At the ML-DD-RSH-CAM level, H vacancy in NaCoZnH6 [P312] (remark: further charges may be stable) shows a (0/-) thermodynamic transition level above the valence band edge of 3.7 eV.
At the ML-r²SCAN level, MnGe [P63/mmc] shows a heat of formation of -0.1 eV/atom.
According to ML-r²SCAN, BaMg on amorphous Al2O3 (remark: a learned potential made the glass) has an unrelaxed work of separation of 2.2 J/m^2.
According to ML-r²SCAN, TaPd$_3$ on a Si (100) substrate has an interfacial energy σ of 0.1 J/m^2.